A fitted model's guesses for possibly hypothetical materials (not simulated directly)

1. Ba1 Ir3 Y1(112) slab (No. 119): ML-DFT-r2SCAN adsorption energy of O by r2SCAN -1.64 eV
2. CaSc2Pd9 (P4/mmm), (001) surface: ML-RPBE adsorption energy of C by RPBE 2.28 eV